Estimates, from a fitted model

Columns: ML-estimated lattice constant a [Å]; ML-estimated enthalpy of formation [eV/atom]; ML-estimated shear modulus [GPa]; ML-estimated bulk modulus [GPa]
Ho6S12Te (R-3, no. 148) 9.02 -1.9 35 73
AsS4Sm (I41/acd, no. 142) 9.93 -1.0 19 42
Hf0.57Zr0.43Fe2 (Fd-3m, no. 227) 7.17 -0.29 80 160
AgSb6Se8 (R-3, no. 148) 6.64 -0.23 14 36
CeNbRuSeTa (Im-3m, no. 229) 5.605 -0.76 50 130
CsCd2Br5 (I4/mcm) 10.04 -1.3 7.2 15
MgNaP (P4/nmm, no. 129) 4.382 -0.77 26 42
Co2Ti0.05V0.95Sn (Fm-3m) 6.094 -0.17 69 180